Within ML-r2SCAN+rVV10, single-layer h-BN contacted by As(0001) is found to have a work per unit area to rigidly separate the interface of 0.2 J m⁻².

Within ML-r²SCAN, Hf3IrN (Cmcm) is found to have a formation energy per atom of -1.3 eV per atom.

I4/mmm WSi2(110) on C2/c Nb2O5(100) was studied in ML-r2SCAN+rVV10 with HSE06 band edges (remark: this method failed a lab check), where its Schottky barrier height for electrons equals 0.4 eV.

The (111) surface of RhIn3 (P42/mnm) was studied in ML-r²SCAN, where its adsorption energy E_ads of F at the r2SCAN level equals -0.9 eV.

Sc6AlGa2N9 (Cm) was studied in ML-r²SCAN, where its estimated VBM–CBM gap equals 1.4 eV.

Na2BaSi4 (Ima2) was studied in ML-HSE, where its estimated VBM–CBM gap equals 1.5 eV.

Within ML-r2SCAN+rVV10, a (10-1) slab of InScSe3 (P2_1/m) is found to have an ionization potential (IP) of 6.1 eV.

MnFeV2O6 (P1) was studied in ML-r2SCAN+U, where its effective hole mass equals 8 mₑ.